compound  symmetry  case  method  remark  IP [eV]
ZnGa2S4  I-42m  (001) surface  ML-r²SCAN+rVV10  -  6.15
RbNaBeCl4  P21/m  (100) surface  ML-r²SCAN+rVV10  -  6.82
Na$_{2}$NiO$_{2}$  Immm, orthorhombic  (011) face  ML-r²SCAN  -  2.25
Cr$_{5}$Nb$_{2}$W$_{2}$O$_{18}$  P4$_{2}$nm, tetragonal  (110) face  ML-r²SCAN+U  -  5.98
CsEuSiS$_{4}$  P2$_{1}$2$_{1}$2$_{1}$, orthorhombic  (010) face  ML-r²SCAN+rVV10  -  5.20
Ag$_{2}$RuCO$_{2}$S$_{6}$  P$\bar{1}$, triclinic  (100) face  ML-r²SCAN  -  5.66
DyAlO$_{3}$  Pnma, orthorhombic  (121) face  ML-r²SCAN+U  4f levels left out  6.79
YTa$_{3}$N$_{6}$  P2$_{1}$/m, monoclinic  (10$\bar{3}$) face  ML-r²SCAN  -  5.46
BaHo$_{2}$NiO$_{5}$  Immm, orthorhombic  (013) face  ML-r²SCAN+U  4f levels left out  4.51
Mn$_{2}$Ga$_{4}$O$_{9}$  C2/c, monoclinic  (001) face  ML-r²SCAN  -  5.83
Cs$_{2}$Np$_{2}$Sc$_{2}$Se$_{5}$S$_{5}$  Cmcm, orthorhombic  (001) face  ML-r²SCAN+rVV10  -  4.09
Cu$_{2}$SiO$_{3}$  P6$_{3}$/m, hexagonal  (10$\bar{1}$0) face  ML-r²SCAN  -  5.15
PrAgTe$_{2}$  Pbcm, orthorhombic  (110) face  ML-r²SCAN+rVV10  4f levels left out  5.23
TlCa$_{2}$AsI$_{2}$O$_{12}$  C2/c, monoclinic  (010) face  ML-r²SCAN  -  6.94
ScO(NO$_{3}$)  Pmmn, orthorhombic  (001) face  ML-r²SCAN  -  8.18
K$_{2}$BaV$_{2}$O$_{7}$  I4/mmm, tetragonal  (001) face  ML-r²SCAN  -  3.92
BeCdAsSe$_{3}$S  P$\bar{1}$, triclinic  (001) face  ML-r²SCAN  -  5.86
GeBiO$_{2}$Cl  Cmcm, orthorhombic  (010) face  ML-r²SCAN  -  6.35
Sc$_{2}$S$_{3}$  Pnma, orthorhombic  (121) face  ML-r²SCAN+rVV10  -  6.25
C$_{3}$H$_{6}$AuIN$_{2}$S  P2$_{1}$/c, monoclinic  (001) face  ML-r²SCAN  -  5.82
ZrCr2CuSiS6  P-1  (001) surface  ML-r²SCAN  -  5.27
La$_{2}$B$_{4}$O$_{6}$Te$_{3}$  Fmmm, orthorhombic  (133) face  ML-r²SCAN+rVV10  -  4.69
Be$_{5}$TiN$_{4}$  Pnnm, orthorhombic  (010) face  ML-r²SCAN  -  3.05
C$_{3}$H$_{12}$GaP  P2$_{1}$/m, monoclinic  (10$\bar{1}$) face  ML-r²SCAN  -  6.25
ZrVO3  R-3  (0001) surface  ML-r²SCAN+U  -  3.41
CuZn$_{2}$GaTe$_{4}$  P222$_{1}$, orthorhombic  (210) face  ML-r²SCAN  -  5.05
TlZn$_{3}$GaO$_{6}$  R3m, rhombohedral  (11$\bar{2}$0) face  ML-r²SCAN  -  6.03
Mg2SnAs2S  I-4m2  (001) surface  ML-r²SCAN  -  5.27
TiWO$_{4}$  C2/m, monoclinic  (001) face  ML-r²SCAN+U+rVV10  -  5.57
AgCd$_{2}$BiTe$_{4}$  I$\bar{4}$2m, tetragonal  (102) face  ML-r²SCAN+rVV10  -  5.22
LiZn2GaO4  I-42m  (101) surface  ML-r²SCAN  -  5.98
GdAgO3  Pbcm  (110) surface  ML-r²SCAN  -  5.44